Properties predicted by machine learning for real and hypothetical materials (not calculations)

| Crystal | Space group | Method | Bulk over shear modulus |
|---|---|---|---|
| magnesium rhodium germanide Mg2RhGe | Pmc21 | ML-r²SCAN | 2.2 |
| Sr5Sb3F | I4/mcm | ML-r²SCAN+rVV10 | 1.5 |
| AmTiSbO6 | P312 | ML-r²SCAN | 2.4 |
| lanthanum nickel silicide La2NiSi2 | C2/m | ML-r²SCAN | 1.9 |
| Ti3K2Co intermetallic | P63/mmc | ML-r²SCAN | 2.1 |
| RbKSe | P4/nmm | ML-r²SCAN+rVV10 | 2.3 |
| strontium cobalt silver antimonide SrCo2Ag13Sb4 | C2/m | ML-r²SCAN | 3.3 |
| Mn2CuAu intermetallic | P4mm | ML-r²SCAN | 2.5 |
| NiCu4Al5 intermetallic | P4/mmm | ML-r²SCAN | 2.6 |
| FeSnInSe3 | Cmcm | ML-r²SCAN+rVV10 | 1.9 |
| CuAg2CoF8 | P1 | ML-r²SCAN+U | 3.1 |
| Sr3TmCu4O8 | Pmc21 | ML-r²SCAN | 2.2 |
| KHPO3 | P21/c | ML-r²SCAN | 1.8 |
| HfPdCu2 | Cmcm | ML-r²SCAN | 3.2 |
| Hf22H20Mn2N4O12P2 | P-1 | ML-r²SCAN+rVV10 | 2.0 |
| ZrNb3Ga3Mo6 | Im-3m | ML-r²SCAN | 2.9 |
| Ta5Au intermetallic | Cmmm | ML-r²SCAN | 3.1 |
| Ag10Nb4O3 | I4/mmm | ML-r²SCAN+rVV10 | 3.0 |
| BaLaIr2Au2 intermetallic | P-3m1 | ML-r²SCAN | 3.4 |
| ordered In0.5Al0.5S | I4/mcm | ML-r²SCAN+rVV10 | 1.5 |
| yttrium bismuth chromium oxide Y16Bi15CrO48 | P1 | ML-r²SCAN | 2.0 |
| BaLu2O4 | Pnma | ML-r²SCAN | 1.9 |
| Mg2Sc2MnIn3BiTe12 | C2/m | ML-r²SCAN | 2.2 |
| Na2Li5BF10 | Pnma | ML-r²SCAN | 1.9 |